Surrogate-model predictions

formula & space group & system & method & remark & result \\
\hline
ferroelectric orthorhombic hafnium dioxide & - & silver–nitrogen complex (Ag_Hf–N_O) & estimated DFT-HSE06 & - & binding energy of the complex (positive means attraction) for Fermi level at the conduction band minimum -0.49 eV \\
4H-carborundum & - & vacancy-assisted diffusion of substitutional cadmium on carbon sites, q=-2 & estimated DFT-HSE06 & - & migration barrier 4.53 eV \\
diamond cubic elemental silicon & Fd-3m, #227 & interstitial hydrogen complexed with interstitial vanadium & surrogate DFT-HSE06 & - & binding energy of the complex (positive means attraction) for neutral pair from neutral constituents 2.19 eV \\
monoclinic zirconium oxide & - & cobalt diffusing interstitially, q=+1 & ML-DFT-r2SCAN & - & migration barrier 2.85 eV \\
quartz (silicon dioxide) & P3221, #154 & beryllium–fluorine complex (Be_Si–F_O) & ML-estimated DFT-HSE06 & shallow levels aren't counted & donor level (1+/0) above E_v 0.77 eV \\
α-aluminium oxide & - & phosphorus–sodium complex (P_Al–Na_i) & ML-estimated DFT-HSE06 & - & binding energy of the complex (positive means attraction) for Fermi level at the valence band maximum -0.65 eV \\
wurtzite GaN & P63mc & Lu on Ga's site next to Nb on Ga's site & ML-estimated DFT-HSE06 & - & binding energy of the complex (positive means attraction) for Fermi level in the middle of the gap 0.21 eV \\
2H-MoS2 & P63/mmc & Y on Mo's site next to interstitial vanadium (V, which isn't a vacancy) & ML-DFT-HSE06 & - & binding energy of the complex (positive means attraction) for Fermi level at the valence band maximum 1.25 eV \\
diamond-cubic germanium & - & vacancy-assisted diffusion of substitutional tellurium on germanium sites, q=-1 & ML-predicted DFT-r2SCAN & - & migration barrier 1.16 eV \\
2H-tungsten(IV) selenide & - & zirconium–oxygen complex (Zr_W–O_i) & ML-estimated DFT-HSE06 & shallow levels aren't counted & double acceptor level (1-/2-) above E_v 0.66 eV \\
rutile stannic oxide & - & sulfur diffusing interstitially, q=0 & ML-DFT-r2SCAN & - & migration barrier 0.75 eV \\